Please note that all values here are machine-learned estimates of the indicated method's results, not actual calculations or measurements. Some random noise has been added.

Turning to the Ti3Au/Ge(110) heterointerface hosting the P-on-Ge substitution (remark: an idealized interface), the surrogate r2SCAN segregation energy (best interface site versus semiconductor bulk, negative values favour pile-up) amounts to -2.1 eV.
In the surrogate r2SCAN description of an extra Mo atom between lattice sites in the interfacial region of GdSi2/Si(001) (remark: an idealized interface), the segregation energy (minimum dopant energy over interface sites minus its energy within the semiconductor) is -3.0 eV.
For an interface between Nb3Ge (A15) and SiGe(110) containing Li at an interstitial site (remark: an idealized interface), the surrogate r2SCAN dopant segregation energy (positive if the dopant prefers the semiconductor interior to every interface site) is -0.7 eV.
What does surrogate r2SCAN give for the segregation energy per dopant atom of an interface between amorphous Al2O3 and Si(001) containing Mg on a host lattice site (remark: an idealized interface; a learned potential made the glass)? -2.6 eV.
The surrogate r2SCAN number for the interfacial dopant segregation energy of substitutional B at the Si(111) face beneath a layer of WGe2 (MoSi2 type) (remark: an idealized interface) is about -1.1 eV.
With surrogate r2SCAN, the segregation energy for a single N interstitial located at the Si(111)/Ti3Rh5 (relaxed from COD 1523696) boundary (remark: an idealized interface) is -1.34 eV.
The surrogate r2SCAN prediction for the segregation energy per dopant atom of Se occupying one Ge site placed at the amorphous La0.6Al0.4O1.5-on-Ge(001) interface (remark: an idealized interface; a learned potential made the glass) is about -1.4 eV.
For the interfacial dopant segregation energy for F at an interstitial site placed at the Yb (fcc)-on-Ge(111) interface (remark: an idealized interface), the surrogate r2SCAN value is -3.5 eV.
When Zr3Au (relaxed from COD 1510331) on Si(110) with one Zn atom in an interstitial position at the interface (remark: an idealized interface) is treated with surrogate r2SCAN, the best-site segregation energy (interface minus semiconductor interior) is -2.0 eV.
In surrogate r2SCAN, the minimum segregation energy (interface minus semiconductor interior, at the most favourable site) associated with an interface between PdGa5 (relaxed from COD 1522867) and Si(001) containing an extra Ru atom between lattice sites (remark: an idealized interface) is about -1.4 eV.
Question: For the Bi-on-Si substitution where K meets Si(111) (remark: an idealized interface), what is the segregation energy (dopant energy at the best interface site minus that inside the semiconductor) in surrogate r2SCAN? Answer: -2.17 eV.
For the interface segregation energy for an interstitial Fe atom at the junction of NbSi2 and SiGe(001) (remark: an idealized interface), the surrogate r2SCAN value is -3.99 eV.
The surrogate r2SCAN interfacial segregation energy (energy at the preferred interface site, taking the semiconductor interior as zero) for the Se-on-Si substitution at the Gd3Si5/Si(110) interface (remark: an idealized interface) is -3.6 eV.
Using surrogate r2SCAN, we find that the interfacial segregation energy for a single Ga atom replacing Si at the interface between Hf2Cu (relaxed from COD 1524980) and Si(001) (remark: an idealized interface) is about -1.0 eV.
Turning to substitutional P in the interfacial region of ScGa2/Si(001) (remark: an idealized interface), the surrogate r2SCAN bulk-to-interface segregation energy amounts to -0.8 eV.
